Learned estimates of DFT results for known or invented materials (not calculations).

ML-r²SCAN predicts that the (321) surface of Sc4MgAg6Te6 (space group Im-3m) has a surface energy of 0.41 J/m².